Q: What does ML-r²SCAN give for VCrNi [P4mm]?
A: The elastic constant C12 is 109 GPa.

Q: What does ML-r2SCAN+rVV10 give for C2H12FeN10S6 [P-1]?
A: The elastic constant C12 is 16 GPa.

Q: What does ML-r²SCAN give for O7V3 [P63mc]?
A: The elastic constant C12 is 84 GPa.

Q: What does ML-r²SCAN give for TiRuRe4 [P6/mmm]?
A: The elastic constant C12 is 235 GPa.

Q: What does ML-r²SCAN give for Zr2MoSn3 [R-3m]?
A: The elastic constant C12 is 81 GPa.

Task: estimate the ML-r2SCAN+rVV10 result for Ag2SnTeS2 [Imm2].
Answer: elastic constant C12 30 GPa

Task: estimate the ML-r²SCAN result for ScBiTe3Au4 [P-3].
Answer: elastic constant C12 49 GPa

Q: What does ML-r²SCAN give for DyEr7Sc4Co4C4 [P42/nnm]?
A: The elastic constant C12 is 45 GPa.

Q: What does ML-r2SCAN+rVV10 give for C2H5KN3O4AsS [P-1]?
A: The elastic constant C12 is 15 GPa.

Q: What does ML-r2SCAN+rVV10 give for Zr3Sc2Sb4 [Amm2]?
A: The elastic constant C12 is 77 GPa.

Q: What does ML-r²SCAN give for BiNi [Pnma]?
A: The elastic constant C12 is 59 GPa.

Q: What does ML-r²SCAN give for Y2In9As [P4/mmm]?
A: The elastic constant C12 is 45 GPa.

Task: estimate the ML-r²SCAN result for Y2Cu4ZnGe3 [P-4m2].
Answer: elastic constant C12 54 GPa

Q: What does ML-r²SCAN give for Sr3Y9Ga4Ge12Rh8 [P1]?
A: The elastic constant C12 is 67 GPa.

Q: What does ML-r²SCAN give for TiV2Cu [Ama2]?
A: The elastic constant C12 is 86 GPa.

Task: estimate the ML-r²SCAN result for SrCaF4 [R-3m].
Answer: elastic constant C12 57 GPa